Output of a DFT surrogate for real and hypothetical materials.

Ba0.5Sr0.5TiO3/CaSnO3 heterojunction, coherently strained to (001)-oriented SrTiO3 | an ML model of a dielectric-dependent hybrid + SOC (remark: this method failed a lab check) | electron barrier from the first layer into the second 0.77 eV
LaSc0.25Lu0.75O3/PbZr0.5Ge0.5O3 heterojunction, coherently strained to (001)-oriented PbZr0.5Ge0.5O3 | an ML model of a dielectric-dependent hybrid + SOC (remark: this method failed a lab check) | electron barrier from the first layer into the second -2.80 eV
Y0.5Bi0.5Sc0.75Lu0.25O3/KTa0.25Nb0.75O3 heterojunction, coherently strained to (001)-oriented SrTiO3 | an ML model of a dielectric-dependent hybrid + SOC (remark: this method failed a lab check) | electron barrier from the first layer into the second -2.15 eV
BaTiO3/K0.5Ag0.5Ta0.5Nb0.5O3 heterojunction, coherently strained to (001)-oriented SrTiO3 | an ML model of a dielectric-dependent hybrid + SOC (remark: this method failed a lab check) | electron barrier from the first layer into the second -0.20 eV
BiGaO3/YAlO3 heterojunction, coherently strained to (001)-oriented LSAT | an ML model of a dielectric-dependent hybrid + SOC (remark: this method failed a lab check) | electron barrier from the first layer into the second 2.66 eV
β-Al1.25Ga0.75O3/β-Al1.5In0.5O3 heterojunction, coherently strained to (−201)-oriented β-Ga2O3 | an ML model of a dielectric-dependent hybrid + SOC (remark: this method failed a lab check) | electron barrier from the first layer into the second -0.03 eV
K0.5Ag0.5SbO3/SrZrO3 heterojunction, coherently strained to (001)-oriented SrTiO3 | an ML model of a dielectric-dependent hybrid + SOC (remark: this method failed a lab check) | electron barrier from the first layer into the second 3.94 eV
NaTaO3/CaSnO3 heterojunction, coherently strained to (001)-oriented NdGaO3 | an ML model of a dielectric-dependent hybrid + SOC (remark: this method failed a lab check) | electron barrier from the first layer into the second 0.42 eV
PbSnO3/CaHf0.5Sn0.5O3 heterojunction, coherently strained to (001)-oriented PbSn0.5Ti0.5O3 | an ML model of a dielectric-dependent hybrid + SOC (remark: this method failed a lab check) | electron barrier from the first layer into the second 2.47 eV
β-AlGaO3/β-Al1.5In0.25Ga0.25O3 on β-Al0.75In0.5Ga0.75O3(−201) | an ML model of a dielectric-dependent hybrid + SOC (remark: this method failed a lab check) | electron barrier from the first layer into the second 0.22 eV
Sr0.5Pb0.5HfO3/BaZrO3 heterojunction, coherently strained to (001)-oriented PbSnO3 | an ML model of a dielectric-dependent hybrid + SOC (remark: this method failed a lab check) | electron barrier from the first layer into the second -0.13 eV
BaSn0.5Ge0.5O3/LaScO3 heterojunction, coherently strained to (001)-oriented BaSnO3 | an ML model of a dielectric-dependent hybrid + SOC (remark: this method failed a lab check) | electron barrier from the first layer into the second 3.95 eV
KTaO3/BaSnO3 heterojunction, coherently strained to (001)-oriented CaSnO3 | an ML model of a dielectric-dependent hybrid + SOC (remark: this method failed a lab check) | electron barrier from the first layer into the second -0.44 eV
BiGaO3/NaSbO3 heterojunction, coherently strained to (001)-oriented PbTiO3 | an ML model of a dielectric-dependent hybrid + SOC (remark: this method failed a lab check) | electron barrier from the first layer into the second -1.72 eV
β-AlIn0.25Ga0.75O3/β-AlGaO3 heterojunction, coherently strained to (001)-oriented β-Al1.25Ga0.75O3 | an ML model of a dielectric-dependent hybrid + SOC (remark: this method failed a lab check) | electron barrier from the first layer into the second 0.49 eV
YInO3/Ba0.5Sr0.5Hf0.25Sn0.75O3 heterojunction, coherently strained to (001)-oriented LaScO3 | an ML model of a dielectric-dependent hybrid + SOC (remark: this method failed a lab check) | electron barrier from the first layer into the second -0.47 eV
β-Al0.25In0.5Ga1.25O3/β-Al1.5In0.5O3 heterojunction, coherently strained to (010)-oriented β-In0.25Ga1.75O3 | an ML model of a dielectric-dependent hybrid + SOC (remark: this method failed a lab check) | electron barrier from the first layer into the second 1.08 eV
Ba0.5Ca0.5Hf0.25Ti0.75O3/LaAl0.25Sc0.75O3 heterojunction, coherently strained to (001)-oriented BaSn0.25Ti0.75O3 | an ML model of a dielectric-dependent hybrid + SOC (remark: this method failed a lab check) | electron barrier from the first layer into the second 2.73 eV
SrZrO3/KNbO3 heterojunction, coherently strained to (001)-oriented LaSc0.5In0.5O3 | an ML model of a dielectric-dependent hybrid + SOC (remark: this method failed a lab check) | electron barrier from the first layer into the second -2.53 eV
PbZr0.5Sn0.5O3/LaScO3 heterojunction, coherently strained to (001)-oriented BaSnO3 | an ML model of a dielectric-dependent hybrid + SOC (remark: this method failed a lab check) | electron barrier from the first layer into the second 1.96 eV
β-Al0.75In0.25GaO3/β-Al0.75In0.5Ga0.75O3 on β-Al0.25Ga1.75O3(010) | an ML model of a dielectric-dependent hybrid + SOC (remark: this method failed a lab check) | electron barrier from the first layer into the second -0.59 eV
LaAl0.25Y0.75O3/CaHf0.75Ti0.25O3 heterojunction, coherently strained to (001)-oriented LaScO3 | an ML model of a dielectric-dependent hybrid + SOC (remark: this method failed a lab check) | electron barrier from the first layer into the second -2.08 eV
β-In0.5Ga1.5O3/β-Al1.25Ga0.75O3 on β-Ga2O3(001) | an ML model of a dielectric-dependent hybrid + SOC (remark: this method failed a lab check) | electron barrier from the first layer into the second 1.42 eV
LaGa0.75Sc0.25O3/Sr0.5Ca0.5Zr0.5Hf0.5O3 heterojunction, coherently strained to (001)-oriented SrHf0.5Ge0.5O3 | an ML model of a dielectric-dependent hybrid + SOC (remark: this method failed a lab check) | electron barrier from the first layer into the second -0.70 eV
BaSnO3/KTa0.75Sb0.25O3 heterojunction, coherently strained to (001)-oriented LaScO3 | an ML model of a dielectric-dependent hybrid + SOC (remark: this method failed a lab check) | electron barrier from the first layer into the second 0.67 eV
β-Al0.75Ga1.25O3/β-AlIn0.5Ga0.5O3 on β-Al1.25In0.25Ga0.5O3(010) | an ML model of a dielectric-dependent hybrid + SOC (remark: this method failed a lab check) | electron barrier from the first layer into the second -0.82 eV
BaTiO3/LaAl0.5Y0.5O3 heterojunction, coherently strained to (001)-oriented SrTiO3 | an ML model of a dielectric-dependent hybrid + SOC (remark: this method failed a lab check) | electron barrier from the first layer into the second 3.23 eV
BaHf0.75Ti0.25O3/BaSn0.25Ge0.75O3 heterojunction, coherently strained to (001)-oriented NdGaO3 | an ML model of a dielectric-dependent hybrid + SOC (remark: this method failed a lab check) | electron barrier from the first layer into the second -2.47 eV
PbGeO3/YScO3 on K0.5Ag0.5TaO3(001) | an ML model of a dielectric-dependent hybrid + SOC (remark: this method failed a lab check) | electron barrier from the first layer into the second 3.95 eV
SrTiO3/Sr0.5Ca0.5Sn0.5Ti0.5O3 heterojunction, coherently strained to (001)-oriented SrTiO3 | an ML model of a dielectric-dependent hybrid + SOC (remark: this method failed a lab check) | electron barrier from the first layer into the second 1.15 eV
Sr0.5Pb0.5Hf0.75Sn0.25O3/PbTi0.5Ge0.5O3 heterojunction, coherently strained to (001)-oriented SrZrO3 | an ML model of a dielectric-dependent hybrid + SOC (remark: this method failed a lab check) | electron barrier from the first layer into the second -1.20 eV
SrSn0.5Ti0.5O3/LaAl0.5In0.5O3 heterojunction, coherently strained to (001)-oriented AgTa0.75Nb0.25O3 | an ML model of a dielectric-dependent hybrid + SOC (remark: this method failed a lab check) | electron barrier from the first layer into the second 1.30 eV